# Machine-learning estimates for real and hypothetical materials (not simulated directly)

We ran ML-r²SCAN+rVV10 on the potassium barium gold telluride KBaAuTe (P4/nmm) and found that its κL (avg., isotopically pure, 300 K, r2SCAN-BTE) is 0.8 W/m-K.